Surrogate-model predictions

| Formula | Space group | Case | Method | Remark | Result |
|---|---|---|---|---|---|
| theta-aluminum oxide | - | Zr-for-Al substitution paired with a Nb-for-Al substitution (Zr_Al–Nb_Al) | ML-hybrid DFT (HSE06) | shallow levels aren't counted | (+3/+2) charge transition level below the CBM 3.89 eV |
| hexagonal gallium(III) nitride | - | Li in an interstitial position paired with a Na-for-Ga substitution (Liᵢ–Na_Ga) | surrogate hybrid DFT (HSE06) | - | binding energy of the complex (neutral pair from neutral constituents, energy cost of separating the pair) 3.53 eV |
| monoclinic hafnia | - | Sn-for-Hf substitution paired with a Cu-for-Hf substitution (Sn_Hf–Cu_Hf) | ML-predicted hybrid DFT (HSE06) | shallow levels aren't counted | (-3/-5) charge transition level above the VBM 4.99 eV |
| iridium | Fm-3m | migration of the Ag_Ir–Vac_Ir pair, fcc | ML-estimated DFT (r2SCAN) | - | migration barrier 2.46 eV |
| zinc-blende AlAs | F-43m | In on Al's site next to Si on Al's site | ML-estimated hybrid DFT (HSE06) | - | binding energy of the complex (neutral pair from neutral constituents, energy cost of separating the pair) 0.05 eV |
| 2H-MoS2 | P63/mmc | Si on Mo's site next to Zn on Mo's site | ML-estimated hybrid DFT (HSE06) | shallow levels aren't counted | (-2/-3) charge transition level above the VBM 1.19 eV |
| hafnium orthosilicate | I4₁/amd | Sb hopping between interstitial positions, zircon-type, singly positive | surrogate hybrid DFT (HSE06) | - | migration barrier 0.67 eV |
| 3C-silicon carbide | - | Ti-for-C substitution paired with a Ni-for-Si substitution (Ti_C–Ni_Si) | estimated hybrid DFT (HSE06) | shallow levels aren't counted | (+2/+1) charge transition level above the VBM 0.33 eV |